Estimated by a model fitted to DFT

Formula & Symmetry & Case & Theory & Result \\
\hline
zinc-blende BAs & - & complex of Mo in place of one B atom and a Be interstitial & ML-estimated HSE06 & binding energy (positive if they attract) (Fermi level at mid-gap) 0.43 eV \\
β-Ga2O3 & - & nearest-neighbor pair of a gallium vacancy and barium substituting for gallium & ML-HSE06 & charge-neutral pair binding energy 2.66 eV \\
zinc-blende ZnS & F-43m & one Cl atom in place of a host S atom with substitutional Re on the Zn site as its nearest neighbour & ML-predicted HSE06 & binding energy (positive if they attract) (Cl_S(+1) + Re_Zn(-1) → Cl_S–Re_Zn(0)) 0.92 eV \\
zinc-blende GaAs & - & Si_As-Cl_i complex & estimated HSE06 & complex binding energy with E_F at mid-gap 0.84 eV \\
anatase TiO2 & - & Zn replacing a Ti atom beside Si replacing a Ti atom & ML-estimated HSE06 & binding energy for Si_Ti(0) + Zn_Ti(+1) → Si_Ti–Zn_Ti(+1) 0.6 eV \\
CaF2 & Fm-3m & substitutional B on the Ca site and substitutional N on the F site side by side & ML-estimated HSE06 & binding energy for B_Ca(+1) + N_F(-2) → B_Ca–N_F(-1) 3.27 eV \\
bulk hexagonal BN & - & Li_i interstitial beside a N vacancy & surrogate HSE06 & binding energy (positive if they attract) (v_N(-1) + Li_i(0) → v_N–Li_i(-1)) 2.82 eV \\
hexagonal La2O3 & P-3m1 & complex of the V_La defect and Ta on the La sublattice at nearest-neighbour separation & surrogate HSE06 & defect-pair binding energy for Ta_La(+2) + v_La(-3) → Ta_La–v_La(-1) 1.13 eV \\
wurtzite GaN & - & carbon atom occupying a gallium site paired with a copper interstitial & ML-HSE06 & energy released by the reaction C_Ga(+1) + Cu_i(+2) → C_Ga–Cu_i(+3) 0.42 eV \\
4H-SiC & - & Sb on Si's site next to Sb on Si's site & ML-HSE06 & E_B (neutral) -0.3 eV \\
zinc-blende InP & - & Al_In-As_In complex & ML-predicted HSE06 & stabilization energy of the pair in Al_In(0) + As_In(0) → Al_In–As_In(0) 0.07 eV \\
2H-MoS2 & P63/mmc & nearest-neighbor pair of zinc in place of one molybdenum atom and carbon in place of one sulfur atom & ML-estimated HSE06 & binding energy (positive if they attract) (C_S(0) + Zn_Mo(-2) → C_S–Zn_Mo(-2)) 0.48 eV \\
litharge-type SnO & - & In on Sn's site next to In on Sn's site & ML-HSE06 & neutral complex dissociation energy 0.05 eV \\
diamond (C) & - & one Al atom in place of a host C atom with one Na atom in an interstitial position as its nearest neighbour & estimated HSE06 & binding energy (positive if they attract) (Al_C(0) + Na_i(+1) → Al_C–Na_i(+1)) 0.82 eV \\
ferroelectric orthorhombic HfO2 & - & complex of P substituting for O and an O_i interstitial & ML-estimated HSE06 & binding energy (positive if they attract) (Fermi level at the conduction band's bottom) 0.26 eV \\
c-In2O3 & - & O atom at an interstitial site beside I at an O site & ML-predicted HSE06 & binding energy (Fermi level at the host's own trapped hole's level) -0.6 eV \\
zinc-blende SiGe & F-43m & Ga occupying one Si site immediately neighbouring the C-on-Si substitution, an ordered alloy & estimated HSE06 & stabilization energy of the pair in C_Si(0) + Ga_Si(-1) → C_Si–Ga_Si(-1) 0.09 eV \\
wurtzite ZnO & - & nearest-neighbor pair of Sr on the Zn site and Al in place of one Zn atom & ML-estimated HSE06 & binding energy of the neutral pair 0.07 eV \\
InGaZnO4 & P2/m & silver substituting for zinc paired with scandium on the zinc site, an ordered alloy & ML-predicted HSE06 & binding energy (positive if they attract) (Ag_Zn(-1) + Sc_Zn(+1) → Ag_Zn–Sc_Zn(0)) 0.45 eV \\
cubic Y2O3 & Ia-3 & B_Y-Zr_Y pair & ML-estimated HSE06 & pair binding energy (B_Y(+2) + Zr_Y(+1) → B_Y–Zr_Y(+3)) -0.02 eV \\
silicon & - & nearest-neighbour pair of one P atom in place of a host Si atom and the Na interstitial & ML-estimated HSE06 & neutral-state association energy 0.07 eV \\
CuAu-type InGaAs2 & - & Te_As substitution paired with substitutional zinc on the gallium sublattice, an ordered alloy & estimated HSE06 & binding energy for Te_As(+1) + Zn_Ga(-1) → Te_As–Zn_Ga(0) 0.44 eV \\
germanium & - & Co_i-Mn_i complex & surrogate HSE06 & binding energy (positive if they attract) (Co_i(+1) + Mn_i(0) → Co_i–Mn_i(+1)) 0.37 eV \\
theta-Al2O3 & C2/m & Y atom occupying an Al site beside a F atom occupying an O site & ML-predicted HSE06 & charge-conserving binding energy for F_O(+1) + Y_Al(0) → F_O–Y_Al(+1) 0.37 eV \\
tetragonal SrTiO3 & - & magnesium substituting for titanium beside a lithium atom occupying a strontium site & ML-predicted HSE06 & binding energy (positive if they attract) (Fermi level at mid-gap) -0.1 eV \\
rock-salt MgO & - & complex of a C atom occupying an O site and a Zn atom occupying a Mg site & ML-HSE06 & pair binding energy for a Fermi level at mid-gap 0.72 eV \\
hafnon, HfSiO4 & - & Te on O's site next to interstitial H & surrogate HSE06 & pair binding energy at total charge +3 -0.16 eV \\
GaSb-I & - & Be at a site normally held by Ga immediately neighbouring Cl on the Sb sublattice & ML-estimated HSE06 & fixed-charge binding energy (q = 0) 0.5 eV \\
wurtzite AlN & P63mc & nearest-neighbor pair of Mo substituting for Al and a B_Al substitution & ML-HSE06 & energy gain upon B_Al(0) + Mo_Al(+1) → B_Al–Mo_Al(+1) 0.33 eV \\
beta-Si3N4 & P63/m & substitutional Hf on the Si site immediately neighbouring the Na_i defect & surrogate HSE06 & binding energy, neutral complex from neutral partners 1.51 eV \\
wurtzite BeO & - & complex of Sr substituting for Be and the Li_Be substitutional defect at nearest-neighbour separation & ML-HSE06 & binding energy (positive if they attract) (Li_Be(-1) + Sr_Be(0) → Li_Be–Sr_Be(-1)) 0.1 eV \\
monoclinic ZrO2 & - & La_Zr substitutional defect adjacent to substitutional Zn on the Zr site & ML-estimated HSE06 & binding energy (positive if they attract) (between neutral defects) 1.44 eV \\